Neural-network predictions (not calculations)

compound & functional & remark & work of separation [J/m²] \\
\hline
LaFeO$_3$(100)/Na$_2$O(111) junction & ML-r2SCAN+rVV10 & this method failed a lab check & 0.68 \\
Si(110)/AlInN$_2$(010) [wurtzite (10-10)] junction & ML-r2SCAN+rVV10 & this method failed a lab check & 2.71 \\
P63/mmc Mg(0001) on P42/mnm Bi2MgO6(101) & ML-r2SCAN+rVV10 & this method failed a lab check & 5.91 \\
CoSn$_2$(101)/ZnSe(110) junction & ML-r2SCAN+rVV10 & this method failed a lab check & 0.51 \\
P21/m Ir4Si5(100) on Fm-3m TaN(100) & ML-r2SCAN+rVV10 & this method failed a lab check & 2.65 \\
cubic ZrO$_2$(110)/NaN$_3$(01-12) junction & ML-r2SCAN+rVV10 & this method failed a lab check & 0.89 \\
Nb(110)/KLuS$_2$(0001) junction & ML-r2SCAN+rVV10 & this method failed a lab check & 0.31 \\
In(110)/Sc$_2$Te$_3$(001) junction & ML-r2SCAN+rVV10 & this method failed a lab check & 0.60 \\